Machine-learning estimates, not calculations

Calculations on Al on Ga's site next to interstitial Cl in beta-Ga2O3 in C2/m with ML-HSE06 yield an association energy for Al_Ga(0) + Cl_i(+1) → Al_Ga–Cl_i(+1) of 0.17 eV.
With ML-HSE06, we obtain for the F interstitial and a single Nb atom replacing Hf on neighbouring sites in monoclinic HfO2 in P21/c (remark: shallow levels aren't counted) a +1/0 charge-state transition energy above the VBM of 0.9 eV.
With ML-HSE06, we obtain for C on Si's site next to F on O's site in hafnon, HfSiO4 (remark: shallow levels aren't counted) a -1/-3 charge-state transition energy above the VBM of 6.46 eV.
Calculations on a Ga atom at an interstitial site beside W at a Ga site in wurtzite GaN in P63mc with ML-estimated HSE06 (remark: shallow levels aren't counted) yield an energy of the +4/+3 transition above the valence band top of 0.65 eV.
With ML-predicted HSE06, we obtain for the Ba_Al-Be_Al pair in corundum (Al2O3) (remark: shallow levels aren't counted) a (+2/+1) level measured from the valence band maximum of 0.7 eV.
With ML-predicted HSE06, we obtain for substitutional iron on the tin sublattice next to a K_i interstitial in rutile SnO2 in P42/mnm a binding energy (Fermi level at the conduction band's bottom) of 0.23 eV.
Calculations on the Ba_Zr-Cl_O complex in baddeleyite (ZrO2) with ML-HSE06 yield a binding energy when E_F lies at the conduction band's bottom of 0.78 eV.
Calculations on the Al-on-C substitution as a nearest neighbour of Be at a site normally held by Si in 4H-SiC with ML-estimated HSE06 (remark: shallow levels aren't counted) yield a position of the -1/-2 level above the VBM of 2.19 eV.
Calculations on the nearest-neighbour configuration of an extra C atom between lattice sites and substitutional W on the Y site in cubic Y2O3 in Ia-3 with ML-estimated HSE06 (remark: shallow levels aren't counted) yield a E(-1/-2) − E_VBM of 5.1 eV.
With ML-estimated HSE06, we obtain for the first-neighbour pair formed by the P-on-Si substitution and the O_Si substitutional defect in α-quartz SiO2 in P3221 (remark: shallow levels aren't counted) an energy of the +1/0 transition above the valence band top of 3.78 eV.
With ML-predicted HSE06, we obtain for a complex of a single K atom replacing Zr and As substituting for Hf at nearest-neighbour separation in HfZrO4 in Pc (an ordered alloy) a fixed-charge binding energy (q = -6) of -0.71 eV.
With estimated HSE06, we obtain for Hf on Ga's site next to Zr on Ga's site in zinc-blende GaP a binding energy associated with Hf_Ga(+1) + Zr_Ga(-1) → Hf_Ga–Zr_Ga(0) of 0.6 eV.
With ML-estimated HSE06, we obtain for Se on Si's site next to interstitial Cu in Si-I (remark: shallow levels aren't counted) a charge transition level (+2/+1) below the conduction band minimum of 1.03 eV.
With ML-predicted HSE06, we obtain for the nearest-neighbour pair of the La-on-B substitution and a single Si atom replacing As in zinc-blende BAs a fixed-charge binding energy (q = 0) of 0.38 eV.
With ML-predicted HSE06, we obtain for Mo on Al's site next to a vacancy of Al in zinc-blende AlAs a binding energy (positive if they attract) (Mo_Al(+1) + v_Al(0) → Mo_Al–v_Al(+1)) of 0.71 eV.
With ML-estimated r2SCAN, we obtain for Nb on In moving with a neighbouring V_In in the -2 charge state in In2O3 in Ia-3 (bixbyite) a hopping barrier for long-range diffusion of 2.83 eV.
With estimated HSE06, we obtain for the 1NN complex of the Si-on-Ti substitution with one Cl atom in an interstitial position in antiferrodistortive SrTiO3 a binding energy with pair and constituents neutral of 0.18 eV.
Calculations on Ta(i) in charge state +5 in rutile TiO2 with estimated r2SCAN yield an activation energy for migration of 1.29 eV.
With ML-HSE06, we obtain for B on Si's site next to Ga on Si's site in β-Si3N4 an equilibrium binding energy at the valence band's top of 0.66 eV.
With ML-predicted HSE06, we obtain for the Nb-on-Al substitution and the Al vacancy side by side in w-AlN a complex binding energy with E_F at the valence band's top of -0.35 eV.
With ML-r2SCAN, we obtain for vacancy-assisted O on As sites (with V_As), q = 0 in GaAs in F-43m (zinc-blende) a diffusion barrier of 2.66 eV.